| compound | space group | functional | result |
|---|---|---|---|
| orthorhombic LiSr₃Tl | #74 | ML-DFT-r2SCAN | absorptance averaged over the solar spectrum in the opaque limit 41.5 % |
| tetragonal Fe₇Co₇Pt₁₇Au₅ | #123 | ML-DFT-r2SCAN | formation enthalpy with spin-orbit coupling -0.17 eV atom⁻¹ |